Predictions of a model fitted to DFT for real and hypothetical materials (not calculations).

According to an ML model of a dielectric-dependent hybrid + spin-orbit coupling, β-In0.25Ga1.75O3/β-Al0.25In0.5Ga1.25O3 on β-Ga2O3(001) (remark: this method failed a lab check) has a conduction band offset Ec(β-Al0.25In0.5Ga1.25O3) − Ec(β-In0.25Ga1.75O3) of -0.04 eV. According to ML-r²SCAN, Co3BaGa4 (Pmmm) has a predicted bandgap of 0.00 eV. At the ML-r2SCAN+U level, C4H8CoO7 (Pmmn) shows a bulk modulus B of 28.7 GPa. At the ML-r2SCAN with HSE06 band edges level, AuSn on CdSe(0001) (remark: this method failed a lab check) shows an electron barrier height of -0.02 eV. According to ML-r2SCAN+rVV10 with HSE06 band edges, the B1 lithium fluoride (100)/cubic gallium antimonide (110) heterojunction has a valence band offset Ev(LiF) − Ev(GaSb) of -5.09 eV. At the ML-r2SCAN+rVV10 level, Tl2PuP2S7 (P21/c) shows a formation enthalpy of -0.83 eV/atom. According to ML-r²SCAN, Ca16Mg6Rh3N8 (I-43m) has an electrical resistivity at 300 K of 63 uOhm cm. According to ML-r2SCAN+U, the (100) Al3NbO6 surface (P21/c) has an E_surf of 1.36 J m⁻².